Learned estimates of DFT results (not simulated directly):

With ML-r²SCAN, we obtain for orthorhombic Al4 Ba1 La1 Pd2 (space group Amm2) a max. plasma freq. of 3.92 eV. Calculations on SrNb4Te8 (space group C2/m) with ML-r2SCAN+rVV10 yield a max. plasma freq. of 1.94 eV. Calculations on orthorhombic Rh2 Si2 Y1 (space group Pbca) with ML-r²SCAN yield a max. plasma freq. of 3.59 eV. Calculations on tetragonal Bi1 In1 Sb2 (space group I-42d) with ML-r2SCAN+rVV10 yield a max. plasma freq. of 0.70 eV. With ML-r2SCAN+rVV10, we obtain for hexagonal Bi3 Mg3 Th2 (space group P6_3/mcm) a max. plasma freq. of 3.66 eV. Calculations on hexagonal Hf2 Ru1 Zn1 (space group P-62m) with ML-r²SCAN yield a max. plasma freq. of 3.41 eV. Calculations on tetragonal Ba1 Zn2 (space group I4_1/amd) with ML-r²SCAN yield a max. plasma freq. of 3.55 eV. With ML-r2SCAN+rVV10, we obtain for La2Ni3Ag4 (space group C2/m) a max. plasma freq. of 3.59 eV. With ML-r²SCAN, we obtain for Ti2Pd3 (space group Cmcm) a max. plasma freq. of 3.35 eV. Calculations on monoclinic Al3 Cl3 Ga3 O3 Sc8 V4 (space group C2/c) with ML-r²SCAN yield a max. plasma freq. of 1.75 eV. Calculations on tetragonal C1 Nd2 Ru1 Sb1 (space group P4/mmm) with ML-r²SCAN yield a max. plasma freq. of 5.74 eV. Calculations on orthorhombic B4 Nb3 Pt5 Y1 (space group Pnnn) with ML-r²SCAN yield a max. plasma freq. of 3.73 eV.